Surrogate-model predictions.

ML-DD-RSH-CAM run on trigonal LiCrS2 (space group P-3m1), V_S (remark: further charges may be stable) finished: acceptor ionization energy (0/1-) = 2.49 eV
ML-DD-RSH-CAM run on double perovskite Cs2NaErCl6, Mg_Er (remark: further charges may be stable; 4f levels left out) finished: acceptor ionization energy (0/1-) = 2.70 eV
ML-r2SCAN with HSE06 band edges run on TiSnO4 (space group Cmmm), O vacancy (remark: further charges may be stable) finished: acceptor ionization energy (0/1-) = 3.16 eV
ML-DD-RSH-CAM run on orthorhombic ZnInAlO4 (space group Cmcm), N_O (remark: further charges may be stable) finished: acceptor ionization energy (0/1-) = 2.54 eV